{"formula": "MgF₂(101)/Ge(111) stack, fit 2", "xc": "ML-r2SCAN+rVV10 with HSE06 band edges", "ΔE_v (MgF₂ relative to Ge) [eV]": -6.21}
{"formula": "KTaO₃(110)/cubic CdSe(110) stack, fit 2", "xc": "ML-r2SCAN+rVV10 with HSE06 band edges", "ΔE_v (KTaO₃ relative to CdSe) [eV]": -2.11}
{"formula": "cubic BN(100)/Cs₂O(101̄4) stack", "xc": "ML-r2SCAN+rVV10 with HSE06 band edges", "ΔE_v (BN relative to Cs₂O) [eV]": -0.50}
{"formula": "CdTe(110)/InN(0001)A stack", "xc": "ML-r2SCAN+rVV10 with HSE06 band edges", "ΔE_v (CdTe relative to InN) [eV]": 0.65}